| Compound | Space group | System | Functional | Remark | Result |
|---|---|---|---|---|---|
| Ga4InSc3 (001) | Pmma | - | ML-r2SCAN | - | surface energy γ 1.0 J m⁻² |
| Zn0.8125Mg0.1875Se0.4375Te0.5625/InP grown on InP(001) | - | - | ML-HSE06 with spin–orbit coupling | this method failed a lab check | conduction band offset ΔE_c (positive if lower in the first layer) -0.7 eV |
| NpO6PaZn | P321 | - | ML-r2SCAN | - | clamped-ion permittivity ε_∞ computed with the r2SCAN functional 5.3 |
| GeRb4S4 | P42/nmc | - | ML-r2SCAN+rVV10 | - | m_h* 6 mₑ |
| MoPt2Si3 on InGaAs2(001) | - | - | ML-r2SCAN with HSE06 band edges | this method failed a lab check | n-type barrier height 0.0 eV |
| InOF | Pmmn | - | ML-r2SCAN+rVV10 | - | estimated E_gap 2.2 eV |
| FeP3 (001) | P-1 | - | ML-r2SCAN+rVV10 | - | ionization potential (IP) 5.3 eV |
| Ag2In2S3Te | C2 | point defect V_In | ML-r2SCAN with HSE06 band edges | further charges may be stable | E(+1/0) - E_VBM 0.5 eV |
| Co3Cr4(PO4)6 | P-1 | (001) surface, from the bulk band edges | ML-HSE06 | - | ionization potential (IP) 7.5 eV |
| AlAs/GaAs0.875Sb0.125 grown on Al0.8125Ga0.1875As(001) | - | - | ML-HSE06 with spin–orbit coupling | this method failed a lab check | valence band offset ΔE_v (positive if lower in the second layer) -0.8 eV |
| Ag(110) contact to ML ZrS2 | - | - | ML-r2SCAN+rVV10 | - | work of separation without relaxation 0.9 J m⁻² |
| AgGaY3 (201) | C2/m | - | ML-r2SCAN | - | surface energy γ 1.1 J m⁻² |
| Cu3TaTe4 | P-43m | neutral Te vacancy, Te-rich | ML-HSE06 | - | formation enthalpy 3.9 eV |
| amorphous B0.7Sc0.3O1.5 on 4H-SiC | - | - | ML-r2SCAN with hybrid band edges | a learned potential made the glass; this method failed a lab check | electron barrier height 2.2 eV |
| KO8Os2Rb3 (10-12) | P-3m1 | from the bulk band edges | ML-HSE06 | - | ionization potential (IP) 5.1 eV |
| La2MnP4Rh3 (111) | P-4m2 | - | ML-r2SCAN | - | electron work function 3.8 eV |